Approximate values from a learned model for real and hypothetical materials:

| Formula | Theory | Remark | Formation energy per atom [eV atom⁻¹] |
|---|---|---|---|
| melt-quenched amorphous arsenic-antimony-selenium (35 at.% As, 6 at.% Sb and 59 at.% Se) | ML-r²SCAN+D3 | a learned potential made the glass | -0.04 |
| melt-quenched amorphous Al40.4Mg2.6O44.4N12.5 | ML-r2SCAN meta-GGA | a learned potential made the glass | -2.63 |
| amorphous Sb79Al15Sc6 oxide | ML-r2SCAN meta-GGA | a learned potential made the glass | -2.03 |
| amorphous Al51Si49 oxynitride with 6% N | ML-r2SCAN meta-GGA | a learned potential made the glass | -2.86 |
| amorphous Ga65Al35 oxynitride with 23% N | ML-r2SCAN meta-GGA | a learned potential made the glass | -2.14 |
| amorphous Sb61Ta30Ti9 oxide | ML-r2SCAN meta-GGA | a learned potential made the glass | -2.17 |
| melt-quenched amorphous gallium-germanium-silicon-tellurium (5 at.% Ga, 12 at.% Ge, 13 at.% Si and 70 at.% Te) | ML-r²SCAN+D3 | a learned potential made the glass | 0.01 |
| melt-quenched amorphous Al-Sc-Si-O (cation ratio Al:Sc:Si = 49:27:24) | ML-r2SCAN meta-GGA | a learned potential made the glass | -3.22 |
| melt-quenched amorphous Ge-Ta-O (cation ratio Ge:Ta = 69:31) | ML-r2SCAN meta-GGA | a learned potential made the glass | -2.39 |
| melt-quenched amorphous germanium-arsenic-sulfur (8 at.% Ge, 15 at.% As and 77 at.% S) | ML-r²SCAN+D3 | a learned potential made the glass | -0.06 |
| amorphous Si70La11Mg11Al8 oxide | ML-r2SCAN meta-GGA | a learned potential made the glass | -3.02 |
| melt-quenched amorphous germanium-antimony-tellurium-selenium (31 at.% Ge, 5 at.% Sb, 44 at.% Te and 20 at.% Se) | ML-r²SCAN+D3 | a learned potential made the glass | -0.02 |
| melt-quenched amorphous germanium-tellurium-sulfur (37 at.% Ge, 57 at.% Te and 6 at.% S) | ML-r²SCAN+D3 | a learned potential made the glass | 0.03 |
| melt-quenched amorphous Si-Y-Ta-Al-O (cation ratio Si:Y:Ta:Al = 56:32:10:2) | ML-r2SCAN meta-GGA | a learned potential made the glass | -3.20 |
| melt-quenched amorphous silicon-arsenic-antimony-selenium (9 at.% Si, 13 at.% As, 10 at.% Sb and 68 at.% Se) | ML-r²SCAN+D3 | a learned potential made the glass | -0.15 |
| melt-quenched amorphous Si-Y-Ti-O (cation ratio Si:Y:Ti = 57:28:15) | ML-r2SCAN meta-GGA | a learned potential made the glass | -3.19 |
| amorphous Te35Ga9S56 | ML-r²SCAN+D3 | a learned potential made the glass | -0.11 |
| melt-quenched amorphous Si26.3Mg14.8O41.8N17.1 | ML-r2SCAN meta-GGA | a learned potential made the glass | -2.33 |
| amorphous Mg60Gd30Si10 oxide | ML-r2SCAN meta-GGA | a learned potential made the glass | -3.01 |
| amorphous Al57Sb31Sc8Y4 oxide | ML-r2SCAN meta-GGA | a learned potential made the glass | -2.73 |
| amorphous Si50Al41Sr9 oxynitride with 8% N | ML-r2SCAN meta-GGA | a learned potential made the glass | -2.87 |
| melt-quenched amorphous Mg/Ti-doped SiO2 (8 cation % Mg and 7 cation % Ti) | ML-r2SCAN meta-GGA | a learned potential made the glass | -2.92 |
| melt-quenched amorphous arsenic-antimony-tellurium (24 at.% As, 10 at.% Sb and 66 at.% Te) | ML-r²SCAN+D3 | a learned potential made the glass | 0.09 |
| melt-quenched amorphous Si-Ta-Sc-Ti-O (cation ratio Si:Ta:Sc:Ti = 41:35:16:8) | ML-r2SCAN meta-GGA | a learned potential made the glass | -3.04 |
| amorphous Ge34Al29S37 | ML-r²SCAN+D3 | a learned potential made the glass | -0.68 |
| amorphous Sr46Sb46Ta8 oxynitride with 18% N | ML-r2SCAN meta-GGA | a learned potential made the glass | -2.17 |
| melt-quenched amorphous germanium-silicon-selenium-sulfur (28 at.% Ge, 21 at.% Si, 45 at.% Se and 6 at.% S) | ML-r²SCAN+D3 | a learned potential made the glass | -0.20 |
| melt-quenched amorphous germanium-silicon-tellurium-selenium (4 at.% Ge, 22 at.% Si, 51 at.% Te and 23 at.% Se) | ML-r²SCAN+D3 | a learned potential made the glass | -0.09 |
| melt-quenched amorphous gallium-silicon-tellurium-selenium (13 at.% Ga, 5 at.% Si, 46 at.% Te and 36 at.% Se) | ML-r²SCAN+D3 | a learned potential made the glass | -0.16 |
| amorphous Si61La32Al7 oxynitride with 34% N | ML-r2SCAN meta-GGA | a learned potential made the glass | -2.54 |
| amorphous Ge12Sb11S67Se10 | ML-r²SCAN+D3 | a learned potential made the glass | -0.10 |
| melt-quenched amorphous germanium-silicon-antimony-sulfur (10 at.% Ge, 12 at.% Si, 27 at.% Sb and 51 at.% S) | ML-r²SCAN+D3 | a learned potential made the glass | -0.32 |